Machine-learning estimates for real and hypothetical materials (not calculations)

ML-r2SCAN meta-GGA predicts that NiPtRhV (No. 47) has a Debye temperature of 446 K.
ML-r2SCAN meta-GGA predicts that CeSi (No. 63) has a largest principal plasma frequency of 2.78 eV.
ML-r2SCAN shifted to the HSE06 gap predicts that BiCuOTe (No. 129) has an ideal solar cell efficiency η (thickness L = 0.5 μm, direct absorption) of 11.1 %.
ML-r2SCAN meta-GGA predicts that Ca3Ge2In3Pd (No. 189) has an elastic stiffness C12 of 34 GPa.
ML-r2SCAN with HSE06 band edges predicts that carbon on the tellurium site in PbRu2Sn3Te4 (No. 218) (in the growth limit that most favours this defect) (remark: further charges may be stable) has a defect formation energy at the valence band maximum (q = -1) of 4.40 eV.
ML-r2SCAN+U gives Mn2FrF5 (P21) an estimated min. direct gap of 3.51 eV.
ML-r2SCAN meta-GGA predicts that AlMgPt2 (No. 38) has a worst-axis ρ_0λ of 19.6 ×10⁻¹⁶ Ω m².
ML-r2SCAN meta-GGA predicts that Zn3Rh2IrIn3 (P-62m) has an ε_2 at 5 eV excluding the intraband (Drude) term of 8.9.
ML-r2SCAN meta-GGA predicts that Sc7Al4Ga8FeGe6 (Pm) has a C_abs/V of a small sphere in water (400–700 nm) of 10.3 μm²/μm³.
ML-r2SCAN shifted to the HSE06 gap gives ordered W0.25Mo0.75Se2 (No. 187) an absorption threshold for vertical transitions at α = 10 μm⁻¹ of 2.02 eV.
ML-r2SCAN meta-GGA predicts that Ba2F14Li2NaZn (No. 15) has an electron effective mass m_n* (density of states) of 13.6 m₀.
ML-r2SCAN meta-GGA predicts that In3Ni2Sc (No. 191) has a lowest volume plasmon energy E_p of 12.7 eV.